Rough figures, taken from calculations and perturbed at random

formula	space group	case	theory	remark	result
wurtzite GaN	-	As on N's site next to O on N's site	approximate HSE06	-	E_B (neutral) 0.39 eV
4H-SiC	-	nearest-neighbour pair of C occupying one Si site and a single Si atom replacing C	approximate HSE06	-	transition level above valence band (+1/0) 0.23 eV
h-BN	-	extra, interstitial H atom paired with a H atom at an interstitial site	approximate HSE06	-	ε(0/-2) referenced to the valence band edge 4.63 eV
baddeleyite-type HfO2	-	single Ba atom replacing Hf as a nearest neighbour of a single Ba atom replacing Hf	approximate HSE06	Ba_Hf–Ba_Hf(-2) has rearranged away from the named sites	-2/-4 level relative to the VBM 2.12 eV
wurtzite AlN	-	S_N-Zn_Al pair	approximate HSE06	-	binding energy evaluated at mid-gap 0.76 eV
diamond cubic Si	-	Ga_Si-Zn_Si complex	approximate HSE06	-	binding energy, neutral complex from neutral partners 1.45 eV
GeO2	P3121	Br interstitial in charge state -1, α-quartz	approximate r2SCAN	-	migration barrier (along [0 0 1]) 0.07 eV